These calculated values have been blurred a little, so none is exact

Q: What does approximate HSE06 give for F substituting for O and In occupying one Hf site on neighbouring sites in baddeleyite-type HfO2?
A: The binding energy (positive if they attract) (F_O(+1) + In_Hf(-1) → F_O–In_Hf(0)) is 0.38 eV.

Q: What does approximate HSE06 give for one Ca atom in place of a host Al atom and a single Al vacancy on neighbouring sites in α-Al2O3 (remark: Ca_Al–v_Al(+1) can rearrange into a lower defect; a lower state of Ca_Al–v_Al(+1) may be missing; Ca_Al–v_Al can rearrange into a lower defect; the host may rearrange around v_Al(+1); v_Al can rearrange into a lower defect)?
A: The fixed-charge binding energy for Ca_Al(0) + v_Al(+1) → Ca_Al–v_Al(+1) is 1.55 eV.